crystal & space group & case & functional & remark & transition level above valence band (+1/0) [eV] \\
\hline
BaAl4O7 & Pmn21 & interstitial O & ML-r2SCAN with HSE06 band edges & further charges may be stable & 1.0 \\
Mg5U3Cr2O20 & Pnma & interstitial O & ML-hybrid DFT (HSE06) & further charges may be stable & 1.2 \\